Machine-learned estimates follow: all values approximate what the named method would give, and none is a calculation or measurement. Some random noise has been added.

In ML-predicted hybrid DFT (HSE06), the E_bind (> 0 is attractive) for neutral defects associated with N on Ge's site next to Nb on Ge's site in zinc-blende SiGe (F-43m, an ordered alloy) is 1.5 eV.
[ML-predicted DFT (r2SCAN)] The relaxed work of separation (impurity left on the energetically preferred surface) for the Au(001)/IrO2(110) stack with 8.8e14 atoms/cm² of phosphorus between the layers (remark: not checked against measurements) is about 1.2 J m⁻².
In this work, the interfacial dopant segregation energy for substitutional selenium on the Si site at the buried interface of amorphous HfTiO4-covered Si(001) (remark: an idealized interface; a learned potential made the glass) at the ML-predicted DFT (r2SCAN) level is -1.1 eV.
The relaxed work of separation that ML-predicted r2SCAN+rVV10 assigns to the Pt(111)/WO3(010) junction incorporating 10.8 atoms of carbon per square nanometre (remark: this method failed a lab check: a work of adhesion's change between two substrates) is 0.82 J m⁻².
Within ML-predicted DFT (r2SCAN), the best-site segregation energy (interface minus semiconductor interior) for an interface between HfSi2 and Ge(110) containing interstitial fluorine (remark: an idealized interface) comes to about -1.6 eV.
In the ML-predicted hybrid DFT (HSE06) description of Be on Si's site next to interstitial Zr in diamond cubic Si (Fd-3m), the binding energy of the complex (positive if bound) for neutral pair from neutral constituents is 2.6 eV.
